Approximate values: calculated results with some random noise added.

The entry for PtS2 on Mo0.75W0.25S2 (remark: this method failed a lab check: barrier for holes) records the approximate r2SCAN+rVV10 with HSE06 band edges valence-band offset (Mo0.75W0.25S2 minus PtS2) as about 0.96 eV.
If you need the metastable trap level Et − Ev (-1/-2) for Zr on Hf's site next to interstitial O in monoclinic HfO2 (P21/c), approximate HSE gives 2.72 eV.
What does approximate HSE give for the 3D migration barrier of Ga migration by the interstitial mechanism in BAs (F-43m, zinc-blende, charge +1) (remark: r2SCAN's barrier changed by -0.38 eV from the smaller supercell to the larger, so it may not be converged in the cell's size; In r2SCAN a form with the displaced host atom further from the guest, or the host further rearranged, lies up to 0.8 eV below the lowest compact form; The lowest form's or the saddle's largest moves, in the smaller cell and then in HSE06, add up to over 0.8 Å, so HSE06's value is less sure)? about 0.60 eV.
We consider migration of the Cr_{Ag}–V_{Ag} pair in Ag, for which the approximate r²SCAN Eb(sol–vac) (attraction positive) is about -0.06 eV.
Entry for a bilayer with LaOCl on top of In2Se3-tet (remark: this method failed a lab check: barrier for holes): approximate r2SCAN+rVV10 with HSE06 band edges valence-band offset (In2Se3-tet minus LaOCl) = about 3.0 eV.
Using approximate r2SCAN (VASP, relaxed, spin orbit: False), we find that the ΦBn shift for Sb for Si in plane 1 (site 4, with 2 Ti and 2 Si as neighbours) at a contact of amorphous Ti0.50Si0.50 on Si, sample 8 is about -0.3 eV.
For migration of the Ta_{Ti}–V_{Ti} pair in hcp Ti, the 3D migration barrier at the approximate r²SCAN level of theory is 0.58 eV.
